Machine-learning estimates, not calculations

ML-estimated HSE06 gives a single K atom replacing Zn with an extra C atom between lattice sites as its nearest neighbour in wurtzite ZnO a binding energy evaluated at the valence band's top of 1.2 eV.
ML-estimated HSE06 predicts that Sb migration by the interstitial mechanism in BeO in P63mc (wurtzite, charge +1) has a migration barrier of 1.34 eV.
surrogate HSE06 predicts that the nearest-neighbour configuration of substitutional Ca on the Ge site and the Zr-on-Ge substitution in quartz-type GeO2 (remark: shallow levels aren't counted) has a +1/0 charge-state transition energy above the VBM of 0.86 eV.
ML-predicted HSE06 predicts that a complex of a Ge_Hf substitution and a Mn interstitial in HfZrO4 in Pc (an ordered alloy) has a stabilization energy of the pair in Ge_Hf(0) + Mn_i(+4) → Ge_Hf–Mn_i(+4) of 1.03 eV.
ML-estimated HSE06 predicts that interstitial Li as a nearest neighbour of P occupying one C site in diamond has a binding energy (positive if they attract) (P_C(0) + Li_i(0) → P_C–Li_i(0)) of 2.61 eV.
ML-predicted HSE06 predicts that migration of interstitial Mo in InP in F-43m (zinc-blende, charge +1) has an activation energy for migration of 1.2 eV.
surrogate HSE06 predicts that a Cl_C substitution paired with a Be_i interstitial in 4H-SiC in P63mc has an energy released by the reaction Cl_C(-1) + Be_i(0) → Cl_C–Be_i(-1) of 1.34 eV.
ML-estimated HSE06 gives Si on the Sn site beside Ca on the Sn site in rutile SnO2 an association energy for Ca_Sn(-1) + Si_Sn(0) → Ca_Sn–Si_Sn(-1) of 0.89 eV.
ML-HSE06 predicts that the +1 state of Re_int in Ga2O3 (β-phase) has a migration barrier of 1.56 eV.
ML-estimated r2SCAN predicts that Mn_i with charge +2 in SiGe, ordered as zinc blende (the real alloy is random) has a migration barrier of 0.69 eV.
estimated HSE06 predicts that F on As's site next to a vacancy of As in zinc-blende GaAs in F-43m has a binding energy associated with F_As(+2) + v_As(+1) → F_As–v_As(+3) of 0.13 eV.
ML-estimated HSE06 predicts that an As_Si substitution paired with interstitial K in low quartz (SiO2) has an energy lowering upon pairing, As_Si(+1) + K_i(+1) → As_Si–K_i(+2) of -1.13 eV.